Calculated results with some random noise added

Nb on Hf's site in monoclinic HfO2 was studied in approximate HSE06, where its ε(0/-1) above the valence band maximum equals 4.86 eV. Within approximate HSE06, an Ag_Si substitution in Si-I is found to have a location of ε(0/-1) above the valence band edge of 0.94 eV. Within approximate HSE06, N substituting for O next to N in place of one O atom in HfZrO4 (space group Pc) (an ordered alloy) is found to have a thermodynamic +2/+1 level above the valence band of 2.34 eV.